ML estimates for real and hypothetical materials (not simulated directly):

We ran ML-DFT-HSE06 on hexagonal CaLaSbN2 in P63mc, No. 186 and found that its estimated band gap is 0.17 eV.
When La2NiAuP2 in P-6m2 is calculated with ML-DFT-HSE06, the estimated band gap is 0.00 eV.
We ran ML-DFT-HSE06 on triclinic AgZnAlO3 in P1, No. 1 and found that its estimated band gap is 2.21 eV.
We ran ML-HSE06+D3 on triclinic Re8Po8S8AtCl31 in P1, No. 1 and found that its estimated band gap is 2.04 eV.